Values estimated by a neural network.

Calculations on amorphous Sn52In21Co19Al8 oxide with ML-r²SCAN+rVV10 (remark: a learned potential made the glass) yield a mass per unit volume of 6.33 g cm⁻³.

With ML-r²SCAN+rVV10, we obtain for amorphous (SiO2)0.93(BaO)0.07 (remark: a learned potential made the glass) a mass per unit volume of 2.51 g cm⁻³.

Calculations on amorphous Si0.83La0.17O0.57N0.9 with ML-r²SCAN+rVV10 (remark: a learned potential made the glass) yield a mass per unit volume of 3.65 g cm⁻³.

Calculations on amorphous Se39Ga34W27 oxide with ML-r²SCAN+rVV10 (remark: a learned potential made the glass) yield a mass per unit volume of 4.71 g cm⁻³.

With ML-r2SCAN, we obtain for amorphous Mg80Zr13P4Co3 (remark: a learned potential made the glass) a mass per unit volume of 2.62 g cm⁻³.

With ML-r2SCAN, we obtain for amorphous Mo67C20Co13 (remark: a learned potential made the glass) a mass per unit volume of 9.34 g cm⁻³.

With ML-r2SCAN, we obtain for amorphous W49Mo45Ni6 (at.%) (remark: a learned potential made the glass) a mass per unit volume of 14.40 g cm⁻³.

With ML-r²SCAN+rVV10, we obtain for amorphous In55Zn45 oxide (remark: a learned potential made the glass) a mass per unit volume of 6.42 g cm⁻³.

Calculations on amorphous Si0.7Nb0.26Al0.04O1.56N0.37 with ML-r²SCAN+rVV10 (remark: a learned potential made the glass) yield a mass per unit volume of 3.09 g cm⁻³.

With ML-r2SCAN, we obtain for amorphous Fe67Co14B6P13 (at.%) (remark: a learned potential made the glass) a mass per unit volume of 7.37 g cm⁻³.

With ML-r²SCAN+rVV10, we obtain for amorphous Ni81Ge19 oxide (remark: a learned potential made the glass) a mass per unit volume of 5.37 g cm⁻³.

With ML-r²SCAN+rVV10, we obtain for amorphous As24Ge23Te53 (remark: a learned potential made the glass) a mass per unit volume of 5.28 g cm⁻³.